Formula  Symmetry  Functional  Remark  Predicted energy gap [eV]
barium gallium molybdenum oxide Ba4GaMoO8  C2  ML-r²SCAN+U  -  1.4
La2N4I  R-3m  ML-r²SCAN+rVV10  -  0.0
Ba-Pd-Pt compound Ba8Pd3Pt  R-3m  ML-r2SCAN meta-GGA  -  0.0
Cs3Sr2At2Br5  P213  ML-r²SCAN+rVV10  -  4.2
CsTlGeBr2Cl2  P1  ML-r²SCAN+rVV10  -  1.8
BaTiGeO5  P-6m2  ML-r2SCAN meta-GGA  -  2.8
MgRu2O5  Cc  ML-r2SCAN meta-GGA  -  0.0
LiHoB16Te3Se15  R-3m  ML-r2SCAN meta-GGA  4f levels left out  1.8
dysprosium hafnium nitride Dy2Hf6N9  P-31m  ML-r2SCAN meta-GGA  4f levels left out  0.0
copper molybdenum oxide Cu2MoO6  C2  ML-r2SCAN meta-GGA  -  0.4
potassium lanthanum cadmium sulfide KLaCdS3  R3m  ML-r2SCAN meta-GGA  -  2.9
Zr15In4Ge12  Pmmm  ML-r2SCAN meta-GGA  -  0.0